Machine-learning estimates, not calculations

C (space group Fd-3m), interstitial Co diffusion, diamond-cubic, charge +3 | ML-predicted r2SCAN | migration enthalpy: 2.35 eV
zinc-blende ZnSe, +2 state of the C_Se–V_Se complex | ML-estimated r2SCAN | migration barrier: 1.64 eV
BAs, Te_int(0), zinc-blende | ML-estimated r2SCAN | rate-limiting migration barrier: 1.68 eV
Si (space group Fd-3m), Ta(i) in charge state -1, diamond-cubic | surrogate r2SCAN | diffusion barrier: 2.32 eV
Si3N4 (space group P63/m), Pt interstitial in the +1 charge state, β-phase | surrogate r2SCAN | rate-limiting migration barrier: 0.57 eV
4H-SiC, In on Si moving with a neighbouring V_Si in the -1 charge state | estimated r2SCAN | migration barrier: 4.89 eV
ZnS (space group F-43m), Sb migration by the interstitial mechanism, zinc-blende, charge -1 | ML-r2SCAN | rate-limiting migration barrier: 0.75 eV
LiTaO3, interstitially diffusing Zr carrying total charge +4, rhombohedral | surrogate r2SCAN | rate-limiting migration barrier: 3.32 eV
HfO2, Cu on interstitial sites in the -1 charge state, polar orthorhombic | estimated r2SCAN | migration barrier: 1.24 eV
TaN (space group P-6m2), vanadium migration by the vacancy mechanism, WC-type, on N's site, paired with a vacancy of N | surrogate r2SCAN | migration barrier: 4.82 eV
rhombohedral YOF, W on interstitial sites in the +6 charge state | ML-estimated r2SCAN | migration barrier: 2.76 eV
Y2O3 (space group Ia-3), Hf on the Y site paired with a Y vacancy, q = -2, bixbyite | ML-predicted r2SCAN | migration energy: 3.17 eV
SiO2, interstitial Pd [+2], α-quartz | ML-r2SCAN | migration enthalpy: 0.4 eV
ZrO2 (space group P42/nmc), vanadium migration by the interstitial mechanism, tetragonal, charge +2 | ML-DFT-r2SCAN | migration barrier: 2.3 eV
LaAlO3, Ga_int [+3], rhombohedral | estimated r2SCAN | activation energy for migration: 0.99 eV
anatase TiO2, Re(Ti) diffusing via V(Ti) [-1] | ML-predicted r2SCAN | hopping barrier for long-range diffusion: 2.79 eV